Estimated by a model fitted to DFT

Q: What does surrogate r2SCAN+rVV10 give for hexagonal HfB2(0001) grown on cubic Co2MnSi(111)?
A: The work of separation is 5.1 J/m².

Task: estimate the surrogate r2SCAN+rVV10 result for hexagonal LiPd(10-11) grown on hexagonal NiSb(10-11).
Answer: work of separation 2.2 J/m²